At the ML-r2SCAN with HSE06's shift level, amorphous Ta76Hf19Al5 oxide (remark: a learned potential made the glass; this method failed a lab check) shows an estimated optical band gap Eg from the Tauc plot of 4.74 eV. At the ML-DFT (r2SCAN) level, Ba2Ge4Mg3Zn in P-4m2, No. 115 shows an ωp of 4.41 eV. At the ML-DFT (r2SCAN) level, Mg3PtYb3Zn2 in P-62m, No. 189 shows an ωp of 3.39 eV. According to ML-DFT (r2SCAN), AgF12Sr6 in P-3m1, No. 164 has a bulk modulus B0 of 64 GPa. At the ML-DD-r2SCANH with spin-orbit coupling level, Cl7K2Nb3O5 in C2/c, No. 15 shows an estimated energy gap of 5.00 eV. According to ML-DFT (r2SCAN), a (112)-oriented surface of Al2Ba5Cu2Ge3 in I4/mmm, No. 139 has a workfunction of 2.29 eV. According to ML-r2SCAN+rVV10, Hf4In9Se6Te15 in Cccm, No. 66 has a bulk modulus B0 of 26.7 GPa. At the ML-r2SCAN+D3 level, a (114)-oriented surface of Mg2Nb in I4/mmm, No. 139 shows a workfunction of 3.70 eV. At the ML-r2SCAN+rVV10 with HSE06 band edges level, an orthorhombic Ba3P4(010)/cubic Mg3P2(110) stack shows a valence-band edge of the film above that of the substrate of 1.01 eV. At the ML-r2SCAN with HSE06 band edges level, P on N's site in SrHfN2 in R-3m (in the growth that favours it most) (remark: further charges may be stable) shows a formation energy with the Fermi level at midgap of 2.73 eV. According to an ML model of a learned potential, amorphous Si82La18 oxynitride with 19% N has a density of 3.23 g/cm³. According to ML-DFT (r2SCAN), Cr4O17Ta2 in P-1, No. 2 has a static dielectric constant of 15.9.